Surrogate-model predictions

film of Pnma Ni3B (010) on P6_3/mmc Ti2AlN (0001)
functional: ML-estimated r²SCAN+rVV10
work of separation: 5.68 J/m²

film of F-43m GaP (111)A on P6_3mc PbI2 (0001)
functional: ML-estimated r²SCAN+rVV10
work of separation: 0.44 J/m²